Estimated by a model fitted to DFT

compound & theory & remark & W$_{sep}$ [J/m2] \\
\hline
Im-3m Ta(100) on P4/mmm BaNb4O6(001) & surrogate r2SCAN+rVV10 & - & 2.45 \\
Ti$_8$C$_5$(01$\bar{1}$5) (R$\bar{3}$m)/Ta(100) (Im$\bar{3}$m) interface & surrogate r2SCAN+rVV10 & - & 3.5 \\
Pd$_3$S(111) (Cmcm)/Bi$_2$Te$_3$(0001) (R$\bar{3}$m) interface & surrogate r2SCAN+rVV10 & this method failed a lab check: work of separation & 1.4 \\
SrMg$_2$As$_2$(10$\bar{1}$1) (P$\bar{3}$m1)/AcOCl(001) (P4/nmm) interface & surrogate r2SCAN+rVV10 & - & 0.41 \\